Estimated by a model fitted to DFT

## Cu3Al(100)/NdZn(110) interface
surrogate r2SCAN+rVV10 results
work of interfacial separation: 2.47 J/m2

## Fm-3m ZrN(100) on P63/mmc RhTe(10-10)
surrogate r2SCAN+rVV10 results
work of interfacial separation: 1.38 J/m2

## Pb(111) on PbF2(111) (fluorite structure)
surrogate r2SCAN+rVV10 results
remark: this method failed a lab check: a work of adhesion's change between two substrates
work of separation (WoS): 0.41 J/m2

## Hf3Si2(110)/hexagonal CdS(11-20) interface
surrogate r2SCAN+rVV10 results
remark: this method failed a lab check: work of separation
work of interfacial separation: 2.75 J/m2

## Fd-3m ScNi2(100) on Fmmm Cs2P3(001)
surrogate r2SCAN+rVV10 results
remark: this method failed a lab check: work of separation
work of interfacial separation: 0.59 J/m2

## Ni(001) in contact with LiGaO2(100)
surrogate r2SCAN+rVV10 results
remark: this method failed a lab check: a work of adhesion's change between two substrates
work of separation (WoS): 2.2 J/m2

## Au(111) in contact with MgF2(110)
surrogate r2SCAN+rVV10 results
remark: this method failed a lab check: a work of adhesion's change between two substrates
work of separation (WoS): 0.45 J/m2

## ZrRu(100)/AlGaN2(010) [wurtzite (10-10)] interface
surrogate r2SCAN+rVV10 results
remark: this method failed a lab check: work of separation
work of interfacial separation: 3.11 J/m2

## P6/mmm YCu5(10-10) on P3121 GaPO4(0001)
surrogate r2SCAN+rVV10 results
remark: this method failed a lab check: work of separation
work of interfacial separation: 3 J/m2

## YCuS2(100)/tetragonal GeO2(110) interface
surrogate r2SCAN+rVV10 results
work of interfacial separation: 1.52 J/m2

## K2Se(111)/InS(010) interface
surrogate r2SCAN+rVV10 results
work of interfacial separation: 0.3 J/m2

## Fm-3m Al(100) on P63/mcm Sc5Si3(0001)
surrogate r2SCAN+rVV10 results
work of interfacial separation: 2.46 J/m2